1. orthorhombic CaGe₂O₅, Zn_Ge defect: ML-r2SCAN with HSE06 band edges (remark: further charges may be stable) transition level above valence band (0/-1) 1.57 eV
2. cubic Cu₃NbS₄(110)/orthorhombic Sb₂Se₃(100) interface, lattice match 2: ML-r2SCAN+rVV10 (remark: this method failed a lab check) work of separation 0.47 J/m²
3. amorphous In₀.₅₈Si₀.₂₄Zn₀.₁₈O₁.₅₃: ML-r2SCAN+rVV10 (remark: a learned potential made the glass) formation energy -2.08 eV/atom
4. FeSnMo₆C₆ [Aea2], (100) surface plane: ML-RPBE adsorption energy of OH by RPBE 0.05 eV